Every entry in this file is a machine-learned estimate of what the listed functional would return, not a calculated or measured result. Some random noise has been added.

The surrogate HSE06 hybrid DFT result for the trapping energy (energy released when the neutral cluster binds one more neutral interstitial) of an interstitial nickel atom added to a vacancy whose nearest neighbours include one Bi in diamond-cubic Ge (Fd-3m) is 2.19 eV.
Based on surrogate r2SCAN+rVV10, the relaxed work of adhesion for the Cr (110)/WB (112) stack with 9.1 titanium atoms per square nanometre between the layers (remark: this method has passed no lab check, and failed one on pairs that react) is estimated at about 3.4 J m-2.
Evaluating the binding energy for neutral pair from neutral constituents (> 0 is attractive) for the copper–antimony complex (CuIn–SbIn) in cubic In2O3 with surrogate HSE06 hybrid DFT gives 2.5 eV.
The surrogate r2SCAN meta-GGA segregation energy (energy change on moving the dopant from inside the semiconductor to its most stable interface site) for an interstitial sodium atom at an interface site in the a-Zr0.9Y0.1O1.95/Si (001) stack (remark: an idealized interface; a learned potential made the glass) is about -2.7 eV.
The surrogate r2SCAN+rVV10 result for the relaxed interfacial work of separation of Ta (110) in contact with HfC (001) across an interface containing an amount of carbon equivalent to 1 ML (remark: this method has passed no lab check, and failed one on pairs that react) is about 2.5 J m-2.
